hexagonal magnesium metasilicate (P63/mmc); ML-DFT-HSE06; electronic contribution to the dielectric constant: 2.9
tetragonal TiCdCu2Te4 (I-42m), V_{Cd}, at the allowed chemical potentials that minimize its formation energy; ML-r2SCAN with HSE06 band edges (remark: further charges may be stable); ΔH_f (E_F = E_VBM + E_g/2): 0.6 eV
La2O3-Bi2O3 glass (25 mol% Bi2O3, balance La2O3); ML-r2SCAN+rVV10 (remark: a learned potential made the glass); Young's modulus: 63 GPa
Ba3NaSr3O6F (P-1), (001) surface; ML-DFT-PBEsol; γ_surf: 0.4 J m-2
tetragonal MgLa2BaO5 (I4/mcm); ML-DFT-r2SCAN; clamped-ion permittivity ε_∞ computed with the r2SCAN functional: 4.2
tetragonal SrCaMn2Ge2Rh5 (P4/nmm), neutral V_{Ge}, Ge-rich chemical potentials; ML-DFT-r2SCAN; formation enthalpy: 3.5 eV
monoclinic zinc metavanadate (C2/m), F_{O}, at the allowed chemical potentials that minimize its formation energy; ML-r2SCAN with HSE06 band edges (remark: further charges may be stable); ΔH_f (E_F = E_VBM + E_g/2): -0.2 eV
tetragonal indium sulfide (I-42d), (105) surface plane; ML-DFT-r2SCAN; γ_surf: 0.4 J m-2